Estimates for ideal, clean interfaces

{"formula": "CaAg(010) [Cmcm] on a RbLuO₂(101̄4) [R3̄m] substrate", "xc": "estimated r2SCAN+rVV10", "remark": "this method failed a lab check: work of separation", "interface separation energy [J/m²]": 0.51}
{"formula": "Pd₂Si(112̄1) [P6̄2m] on a TaS₂(0001) [P6₃/mmc] substrate", "xc": "estimated r2SCAN+rVV10", "interface separation energy [J/m²]": 1.18}
{"formula": "Pnma SrRuO3(010) on Pm-3m ThTe(110)", "xc": "estimated r2SCAN+rVV10", "interface separation energy [J/m²]": 4.52}
{"formula": "Pm-3m YPd3(110) on P4/mcc NbTe4(100)", "xc": "estimated r2SCAN+rVV10", "interface separation energy [J/m²]": 1.77}
{"formula": "LaRu₂(111) [Fd3̄m] on a CdTe(111)A [F4̄3m] substrate", "xc": "estimated r2SCAN+rVV10", "remark": "this method failed a lab check: work of separation", "interface separation energy [J/m²]": 1.97}
{"formula": "Nb₄N₅(100) [I4/m] on a Zr₃Al₃C₅(0001) [P6₃/mmc] substrate", "xc": "estimated r2SCAN+rVV10", "interface separation energy [J/m²]": 2.23}
{"formula": "Au(100) [Fm3̄m] on a Cd(101̄0) [P6₃/mmc] substrate", "xc": "estimated r2SCAN+rVV10", "interface separation energy [J/m²]": 2.28}
{"formula": "Nb₂GaC(0001) [P6₃/mmc] on a WS₂(0001) [P6₃/mmc] substrate", "xc": "estimated r2SCAN+rVV10", "remark": "this method failed a lab check: work of separation", "interface separation energy [J/m²]": 2.04}
{"formula": "CoSn₂(100) [I4/mcm] on a ZnS(110) [F4̄3m] substrate", "xc": "estimated r2SCAN+rVV10", "remark": "this method failed a lab check: work of separation", "interface separation energy [J/m²]": 0.51}
{"formula": "Ta₂N(0001) [P3̄1m] on a W(111) [Im3̄m] substrate", "xc": "estimated r2SCAN+rVV10", "interface separation energy [J/m²]": 5.42}
{"formula": "MgB₂(101̄0) [P6/mmm] on a ZrRh₃(110) [Pm3̄m] substrate", "xc": "estimated r2SCAN+rVV10", "interface separation energy [J/m²]": 5.29}
{"formula": "LaVO₄(010) [P2₁/c] on a MgCN₂(011̄2) [R3̄m] substrate", "xc": "estimated r2SCAN+rVV10", "interface separation energy [J/m²]": 0.58}
{"formula": "Cu₃Al(001) [Pmmn] on a NiS(101̄1) [R3m] substrate", "xc": "estimated r2SCAN+rVV10", "interface separation energy [J/m²]": 2.02}
{"formula": "CaAgAs(101̄0) [P6̄2m] on a CaIr₂P₂(101̄0) [P3₂21] substrate", "xc": "estimated r2SCAN+rVV10", "interface separation energy [J/m²]": 1.86}
{"formula": "TiO(201̄) [C2/m] on a CaTe(100) [Fm3̄m] substrate", "xc": "estimated r2SCAN+rVV10", "remark": "this method failed a lab check: work of separation", "interface separation energy [J/m²]": 0.72}
{"formula": "ThTe(110) [Pm3̄m] on a Pt₂Si(100) [I4/mmm] substrate", "xc": "estimated r2SCAN+rVV10", "interface separation energy [J/m²]": 2.45}